cubic ZrO₂(110)/tetragonal BaTiO₃(110) heterojunction, lattice match 3
functional: ML-r2SCAN+rVV10 with HSE06 band edges
barrier height for holes going from ZrO₂ to BaTiO₃: 0.08 eV

Fm-3m PbS(100) on C2/m MgMoO4(110)
functional: ML-r2SCAN+rVV10 with HSE06 band edges
barrier height for holes going from PbS to MgMoO₄: 3.44 eV

monoclinic As₂Te₃(201)/rhombohedral YI₃(0001) heterojunction
functional: ML-r2SCAN+rVV10 with HSE06 band edges
barrier height for holes going from As₂Te₃ to YI₃: 1.85 eV

tetragonal PbClF(001)/hexagonal BaAgSb(101̄0) heterojunction, lattice match 2
functional: ML-r2SCAN+rVV10 with HSE06 band edges
barrier height for holes going from PbClF to BaAgSb: -4.38 eV

trigonal SnS₂(0001)/cubic La₂Hf₂O₇(110) heterojunction
functional: ML-r2SCAN+rVV10 with HSE06 band edges
barrier height for holes going from SnS₂ to La₂Hf₂O₇: -0.57 eV

NaCl-type LiH(100)/monoclinic Al₂O₃(100) heterojunction
functional: ML-r2SCAN+rVV10 with HSE06 band edges
barrier height for holes going from LiH to Al₂O₃: 2.23 eV

Cmcm Sr2Ta2O7(010) on C2/m BaBiO3(10-1)
functional: ML-r2SCAN+rVV10 with HSE06 band edges
barrier height for holes going from Sr₂Ta₂O₇ to BaBiO₃: -2.55 eV

cubic BP(110)/trigonal BaMg₂Bi₂(101̄1) heterojunction
functional: ML-r2SCAN+rVV10 with HSE06 band edges
barrier height for holes going from BP to BaMg₂Bi₂: -1.20 eV

cubic Y₂O₃(110)/monoclinic InNbO₄(110) heterojunction
functional: ML-r2SCAN+rVV10 with HSE06 band edges
barrier height for holes going from Y₂O₃ to InNbO₄: 0.26 eV

delafossite CuCrO₂(11̄02)/orthorhombic Si₂CN₄(100) heterojunction
functional: ML-r2SCAN+rVV10 with HSE06 band edges
barrier height for holes going from CuCrO₂ to Si₂CN₄: 0.97 eV

hexagonal CdS(101̄0)/tetragonal Si₃Ge(110) [diamond structure (100)] heterojunction
functional: ML-r2SCAN+rVV10 with HSE06 band edges
barrier height for holes going from CdS to Si₃Ge: -1.39 eV

rhombohedral CaPtF₆(011̄2)/TiO₂(110) (P4₂/mnm) heterojunction, lattice match 2
functional: ML-r2SCAN+rVV10 with HSE06 band edges
barrier height for holes going from CaPtF₆ to TiO₂: -1.07 eV